Predictions of a model fitted to DFT for known or invented materials.

amorphous Sb34Ge7S41As18; an ML model of a learned potential; density: 4.29 g/cm³
tetragonal Co3GaPd2 [I-42d], (110)-oriented surface; ML-r2SCAN meta-GGA; surface energy per unit area: 1.67 J/m^2
triclinic NiCu3O6 [P1], Ni vacancy diffusion, ion charge: 2, path: the easiest; ML-r²SCAN+U on a learned potential's paths; E_m: 1.92 eV
orthorhombic Sn3Ti2Ba2C3O18 [Pnma]; ML-r2SCAN meta-GGA; ε_∞: 3.60
Zr3Ti/amorphous Al2O3 stack; ML-r2SCAN meta-GGA (remark: a learned potential made the glass; this method failed a lab check); effective work function: 3.69 eV
Pt3Sn(111)/ML GaTe; ML-r²SCAN+rVV10 with HSE06 band edges (remark: this method failed a lab check); n-type barrier height: 0.75 eV
monoclinic Al2O3(100) with a CoB(001) overlayer; ML-r²SCAN+rVV10 (remark: this method failed a lab check); work of separation W_sep: 0.98 J/m^2
glassy LaHfYOx (La:Hf:Y = 53:39:8); ML-r²SCAN+rVV10 (remark: a learned potential made the glass); density: 7.30 g/cm³
orthorhombic Ba2Se2 [Pbam], (010)-oriented surface, from the bulk band edges; ML-r²SCAN+rVV10; VBM depth below vacuum: 4.27 eV
Al6Ge5(10-11) with a VTc(110) overlayer; ML-r²SCAN+rVV10 (remark: this method failed a lab check); work of separation W_sep: 3.48 J/m^2
Hf(0001)/ML MoSe2; ML-r²SCAN+rVV10; rigid work of separation: 2.11 J/m^2
orthorhombic lithium orthogermanate [Cmcm], Al_Ge defect; ML-DD-RSH-CAM (remark: further charges may be stable); (0/-) charge transition level above the VBM: 3.51 eV
glassy MgYOx (Mg:Y = 57:43); ML-r²SCAN+rVV10 (remark: a learned potential made the glass); elastic modulus: 116 GPa
orthorhombic lithium phosphate [Pmn21], Ni_Li defect; ML-HSE06 hybrid DFT (remark: further charges may be stable); (0/-) charge transition level above the VBM: 6.73 eV
TiN(110)/ML GaS; ML-r²SCAN+rVV10; rigid work of separation: 1.87 J/m^2
tetragonal VLa3N5 [I4/mcm], paired La-on-V and V-on-La antisites, charge: 0; ML-r2SCAN meta-GGA; energy cost of swapping two nearby atoms: 4.80 eV
monoclinic MnGeS4 [P2/m]; ML-HSE06 hybrid DFT; predicted band-gap energy: 0.85 eV
TiAl(101) on YTaO4(010) (M′-fergusonite structure); ML-r²SCAN+rVV10 with HSE06 band edges; n-type barrier height: 0.96 eV
tetragonal Co4Mn2GeP [I41/amd], P_Co–Co_P double antisite, charge: 0; ML-r2SCAN meta-GGA; energy cost of swapping two nearby atoms: 2.78 eV
LaNiO3 [P63/mmc]; ML-HSE06 hybrid DFT; predicted band-gap energy: 0.00 eV
MoB2(01-12)/rhombohedral CuAlO2(01-12); ML-r²SCAN+rVV10 with HSE06 band edges (remark: this method failed a lab check); n-type barrier height: 1.61 eV
V2ZnCuPd28 [P4/mmm]; ML-r2SCAN meta-GGA; bulk elastic modulus: 184 GPa
monoclinic Os5Sc15C19 [P2/m]; ML-r²SCAN+rVV10; predicted band-gap energy: 0.00 eV
monoclinic scandium oxyorthosilicate [C2/c], P_Si defect; an ML model of the study of a defect (r²SCAN, against HSE06's band edges, with one trapped carrier's self-interaction removed) (remark: further charges may be stable); defect formation energy for a midgap Fermi level, minimized over the allowed atomic chemical potentials: -0.63 eV
Ir in Ru at 600 K; ML-r2SCAN meta-GGA; Gibbs energy of GB segregation: -0.16 eV
hexagonal CuPt4Th [P6/mmm], (11-21)-oriented surface; ML-GGA-PBEsol; WF: 4.62 eV
monoclinic ScSe2 [C2/m], (20-1)-oriented surface; ML-r²SCAN+D4; WF: 5.68 eV
cubic BBi3O6 [Ia-3], neutral V_O defect, at the O-rich extreme; ML-r2SCAN meta-GGA; ΔE_f: 3.12 eV
Zn(0001)/Mg3Nb6O11(11-20); ML-r²SCAN+rVV10 with HSE06 band edges (remark: this method failed a lab check); n-type barrier height: 0.53 eV
Ni3BiN [I4/mmm]; ML-GGA-PBEsol; ρ(300 K): 35.1 uOhm cm
crystalline CuNi/amorphous HfO2 stack; ML-r2SCAN meta-GGA (remark: a learned potential made the glass; this method failed a lab check); effective work function: 4.65 eV
Eu2Os3B5 [C2], (100) surface; ML-r2SCAN meta-GGA; WF: 2.77 eV